Learned estimates of DFT results for known or invented materials

Calculations on an As antisite on the K site (AsK) in K4ZnAs2 (space group R-3m, #166) with ML-r2SCAN+rVV10 with HSE06 band edges (remark: further charges may be stable) yield a transition level above valence band (+1/0) of 0.42 eV. Calculations on the (1 0 0) surface of Ba6Mg3Pd2O11 (space group P-42m, #111) (from the bulk band edges) with ML-DFT-HSE06 yield an ionization potential of 3.73 eV. Calculations on NaGe2BS6 (space group C2/c) with ML-DFT-r2SCAN yield a formation energy of -0.56 eV per atom. With ML-DFT-r2SCAN, we obtain for AgInHfO4 (space group Imma) a static dielectric constant of 15.2. Calculations on amorphous Si32In32Mo19Ga17 oxide with ML-r2SCAN with HSE06's shift (remark: a learned potential made the glass; this method failed a lab check) yield a predicted Tauc gap of 3.99 eV. Calculations on the (2 0 -1) surface of Ca2Fe2Si2C (space group C2/m, #12) with ML-DFT-r2SCAN yield a work function of 3.04 eV. With ML-r2SCAN+rVV10, we obtain for Ba2LaYGa6Se13 (space group P-42m, #111) a shear modulus of 21.9 GPa. With ML-DFT-r2SCAN, we obtain for the (01-13) surface of SrMnGe4 (space group P-3m1, #164) a work function of 3.83 eV.